Surrogate-model predictions for known or invented materials:

Crystal & Space group & Method & Result \\
\hline
Ag$_2$CuSiSe$_3$S & Cm & ML-r2SCAN+rVV10 & absorptive part of the interband relative permittivity at 0.5 eV 17.9 \\
Ba$_2$ScInO$_6$ & I4/mmm & ML-r2SCAN+U & estimated change in band gap per unit volumetric strain -0.64 eV \\
SrAgIrF$_6$ & P$\bar{3}$1c & ML-HSE & birefringence 0.068 \\
CaMnFe$_4$O$_8$ & F$\bar{4}$3m & ML-r2SCAN+U and HSE06 & α$_{el}$ 21.8 Å³ per formula unit \\